Machine-learning estimates, not calculations

surrogate r2SCAN+rVV10 gives the Au (001)–KCl (001) (rock salt type) interface (remark: this method failed a lab check: a work of adhesion's change between two substrates) a W_sep of 0.42 J/m^2.

surrogate r2SCAN+rVV10 gives the Ag (111)/TaRu (101) interface a W_sep of 2.87 J/m^2.

surrogate r2SCAN+rVV10 gives the MoB2 (01-12)/Sr2NI (0001) interface (remark: this method failed a lab check: work of separation) a W_sep of 0.64 J/m^2.

surrogate r2SCAN+rVV10 gives the Y2C (0001)/PtF4 (010) interface (remark: this method failed a lab check: work of separation) a W_sep of 7.56 J/m^2.

surrogate r2SCAN+rVV10 predicts that Pbcn W2C(010) on Pm-3m YAg(110) has a W_sep of 3.88 J/m^2.

surrogate r2SCAN+rVV10 gives the NbAu2 (10-10)/NbSe3 (001) interface a W_sep of 2.58 J/m^2.

surrogate r2SCAN+rVV10 gives the ScPd3 (100)/Ta2B (101) interface a W_sep of 4.21 J/m^2.

surrogate r2SCAN+rVV10 predicts that CuAu(101) on TiSi2(111) (C49 structure) (remark: this method has passed no lab check, and failed one on pairs that react) has a W_sep of 2.38 J/m^2.

surrogate r2SCAN+rVV10 predicts that the HfRu (111)/Ta (100) interface has a W_sep of 4.95 J/m^2.

surrogate r2SCAN+rVV10 predicts that the Ni3S2 (01-12)/Si (100) interface (remark: this method failed a lab check: work of separation) has a W_sep of 2.76 J/m^2.

surrogate r2SCAN+rVV10 gives Cmcm CrB(111) on C2/m CuAl(10-1) a W_sep of 3.01 J/m^2.

surrogate r2SCAN+rVV10 gives the Pt2Te3 (0001)/W2C (101) interface a W_sep of 2.13 J/m^2.

surrogate r2SCAN+rVV10 gives the SrMg (110)/PaAs (100) interface a W_sep of 1.24 J/m^2.

surrogate r2SCAN+rVV10 predicts that the Sc (0001)–HfGeO4 (112) (scheelite type) interface (remark: this method failed a lab check: a work of adhesion's change between two substrates) has a W_sep of 3.55 J/m^2.

surrogate r2SCAN+rVV10 predicts that the CdCN2 (01-12)/Cu2ZnGeS4 (001) interface has a W_sep of 0.58 J/m^2.

surrogate r2SCAN+rVV10 predicts that I4/mcm Nb5Si3(110) on R-3c Al2O3(01-12) (remark: this method failed a lab check: work of separation) has a W_sep of 2.35 J/m^2.

surrogate r2SCAN+rVV10 gives the Gd2BiO2 (103)/Zn2V2O7 (110) interface (remark: this method failed a lab check: work of separation) a W_sep of 1.56 J/m^2.

surrogate r2SCAN+rVV10 gives the CrO2 (101)/PbCl2 (001) interface (remark: this method failed a lab check: work of separation) a W_sep of 0.64 J/m^2.

surrogate r2SCAN+rVV10 gives the TaNi3 (100)/Ti (10-11) interface a W_sep of 4.65 J/m^2.

surrogate r2SCAN+rVV10 gives the YAg (100)/NdTe (100) interface a W_sep of 1.4 J/m^2.

surrogate r2SCAN+rVV10 predicts that the PbZrO3 (001)/FeAs2 (101) interface has a W_sep of 1.19 J/m^2.

surrogate r2SCAN+rVV10 predicts that the Zr3GeO8 (101)/Ar (100) interface has a W_sep of 0.17 J/m^2.

surrogate r2SCAN+rVV10 predicts that the ScPd3 (111)/TaIr3 (111) interface has a W_sep of 4.9 J/m^2.

surrogate r2SCAN+rVV10 gives the BaCu2O2 (001)/LaOBr (001) interface a W_sep of 0.47 J/m^2.